Rough figures, taken from calculations and perturbed at random

approximate HSE06 gives a complex of an empty Si lattice site and O occupying one N site at nearest-neighbour separation in β-Si3N4 (P63/m) (remark: the host may rearrange around O_N–v_Si(0); O_N–v_Si can rearrange into a lower defect; the host may rearrange around O_N(0); v_Si can rearrange into a lower defect) a binding energy for all-neutral constituents of 5.81 eV. approximate HSE06 predicts that a complex of an In atom occupying a Sn site and a H atom at an interstitial site in rutile SnO2 (P42/mnm) has a binding energy (attraction positive) for In_Sn(0) + H_i(+1) → In_Sn–H_i(+1) of 0.17 eV. approximate HSE06 predicts that C at a site normally held by B paired with C at a site normally held by B at nearest-neighbour distance in cubic BN has a pair binding energy (C_B(-1) + C_B(+1) → C_B–C_B(0)) of 1.37 eV. approximate HSE06 gives sulfur on the nitrogen site next to an extra, interstitial hydrogen atom in wurtzite GaN (P63mc) a pair binding energy for a Fermi level at mid-gap of 0 eV.